# ML estimates for materials that may not exist (not first-principles results)

Q: What does ML-DFT-r2SCAN give for a-Al2O3 covered by CdRh (remark: a learned potential made the glass)?
A: The unrelaxed work of separation is 0.7 J/m².

Task: estimate the ML-DFT-r2SCAN result for a-ZrO2 covered by NiOs (remark: a learned potential made the glass).
Answer: unrelaxed work of separation 2.1 J/m²